Output of a DFT surrogate for real and hypothetical materials (not first-principles results):

Crystal	Symmetry	Case	Functional	Remark	Result
SrZrSi3O9	C2	-	ML-r²SCAN	-	predicted E_gap 5.50 eV
Fr2NaAcF6	Fm-3m	-	ML-r²SCAN	-	bulk modulus 36.0 GPa
DyPt2In2	P4/mbm	-	ML-r²SCAN	-	ħω_p 4.53 eV
BaRuSi2	P21/m	(100) surface	ML-r²SCAN	-	work function Φ 1.95 eV
Sr3Tm2Si5	Cmcm	-	ML-r²SCAN	-	G 45.1 GPa
1L-MoSSe (S side down) supported on Nb(110)	-	-	ML-r2SCAN+rVV10 with HSE06 band edges	this method failed a lab check	φ_Bn 0.66 eV
Tm2OS2	P21/c	-	ML-r²SCAN	-	κ_L (avg., isotopically pure, 300 K, r2SCAN-BTE) 3.9 W m⁻¹ K⁻¹
InGaAs (12.5% In)/In0.25Al0.75As0.75Sb0.25 heterojunction, coherently strained to (001)-oriented GaAs	-	-	ML-HSE06 + SOC	this method failed a lab check	conduction band offset ΔE_c (positive if lower in In0.125Ga0.875As) 0.27 eV
RbLaO2(10-14)/cubic CdS(110) interface	-	-	ML-r2SCAN+rVV10 with HSE06 band edges	-	valence band offset ΔE_v (positive if lower in CdS) -0.03 eV
BiSc3Se6	R3	(0001) surface plane	ML-r²SCAN	-	E_surf 0.30 J m-2
1L-GaTe supported on Re(10-10)	-	-	ML-r2SCAN+rVV10	-	unrelaxed work of separation W_sep 1.98 J m-2
a-Si-La-Sr-O-N (cation ratio Si:La:Sr = 50:40:10, N/(N+O) = 0.21)	-	-	ML-r²SCAN	a learned potential made the glass	predicted electronic gap counting tail states 3.39 eV
Zr5Te8	Cm	(1 0 0) surface plane	ML-r2SCAN+D4	-	E_surf 0.35 J m-2
YRhGa6	P4/mmm	-	ML-r²SCAN	-	G 29.9 GPa
PrMgSi3	Cmcm	-	ML-r²SCAN	-	ħω_p 4.52 eV
rhombohedral InSe(0001)/AlP(100) interface	-	-	ML-r2SCAN+rVV10 with HSE06 band edges	-	valence band offset ΔE_v (positive if lower in AlP) -0.40 eV